Estimated by a model fitted to DFT

{"compound": "Fm-3m NdTe(100) on I-42d AgGaTe2(110)", "method": "ML-predicted r2SCAN+rVV10", "remark": "this method failed a lab check: work of separation", "interface separation energy [J/m2]": 0.8}
{"compound": "orthorhombic lanthanum gallate (100) covered by half-Heusler VFeSb(110)", "method": "ML-predicted r2SCAN+rVV10", "interface separation energy [J/m2]": 2.18}